{"formula": "Li2TiF6", "sg": "P-31c", "case": "(10-12) surface, from the bulk band edges", "xc": "ML-r²SCAN", "IP [eV]": 10.50}
{"formula": "(100)-oriented ZrMg6O8 surface", "sg": "P4_332", "xc": "ML-r²SCAN", "IP [eV]": 5.41}
{"formula": "amorphous Si0.94Ca0.06O1.743N0.131", "xc": "ML-r²SCAN+rVV10", "remark": "a learned potential made the glass", "Young modulus [GPa]": 78}
{"formula": "Zr3O (10-11) on monoclinic Ga2O3 (100)", "xc": "ML-r²SCAN+rVV10", "remark": "this method failed a lab check", "work of interfacial separation [J/m2]": 2.43}